* Ba5V3O12F (P63/m), O vacancy: ML-DD-RSH-CAM (remark: further charges may be stable) transition level above valence band (+1/0) 5.39 eV
* cubic Fr3CrH6 (Fm-3m), La substitutional on H (LaH): ML-hybrid DFT (HSE06) (remark: further charges may be stable) transition level above valence band (+1/0) 2.51 eV
* monoclinic Hg16Cd16O31Te (Cm), N substitutional on O (NO): ML-r2SCAN with HSE06 band edges (remark: further charges may be stable) transition level above valence band (+1/0) 0.45 eV
* monoclinic Sb2AsS2 (C2/m), N substitutional on S (NS): ML-r2SCAN+rVV10 with HSE06 band edges (remark: further charges may be stable) transition level above valence band (+1/0) 0.01 eV
* tetragonal Ag2BiGaS4 (I-4), Si substitutional on Ga (SiGa): ML-hybrid DFT (HSE06) (remark: further charges may be stable) transition level above valence band (+1/0) 1.71 eV
* orthorhombic BaY2O4 (Pnma), F substitutional on O (FO): ML-r2SCAN with HSE06 band edges (remark: further charges may be stable) transition level above valence band (+1/0) 4.83 eV
* Sr5SeS4 (C2/m), Cl on S's site: ML-r2SCAN with HSE06 band edges (remark: further charges may be stable) transition level above valence band (+1/0) 3.25 eV
* monoclinic V2SiSe5 (P2_1/m), native vanadium interstitial: ML-r2SCAN with HSE06 band edges (remark: further charges may be stable) transition level above valence band (+1/0) 0.97 eV
* cubic Zn4TeSe3 (P-43m), Er substitutional on Zn (ErZn): ML-r2SCAN+rVV10 with HSE06 band edges (remark: further charges may be stable; 4f levels left out) transition level above valence band (+1/0) 2.09 eV
* monoclinic C13H9F4I2NOS (P2_1), vacant I site (VI): ML-DD-RSH-CAM (remark: further charges may be stable) transition level above valence band (+1/0) 2.17 eV
* Ca3MgO4 (Cmmm), interstitial Ca: ML-r2SCAN with HSE06 band edges (remark: further charges may be stable) transition level above valence band (+1/0) 5.44 eV
* monoclinic Zn5Si2N6 (C2/m), native Si interstitial (Si_i): ML-DD-RSH-CAM (remark: further charges may be stable) transition level above valence band (+1/0) 2.72 eV